compound & space group & system & method & energy to exchange two nearby atoms [eV] \\
\hline
Ca2Cu2Pt & C2/c & (Pt_Cu + Cu_Pt) defect complex, charge: 0 & ML-r2SCAN meta-GGA & 0.66 \\